Estimates, from a fitted model

For each compound: ML-estimated specific resistance [μΩ cm]; ML-estimated formation enthalpy per atom [eV/atom]; ML-estimated Debye temperature [K]; ML-estimated highest optical mode frequency [cm-1]; ML-estimated bulk modulus [GPa]
SiW3: 28.0, -0.13, 440, 355, 303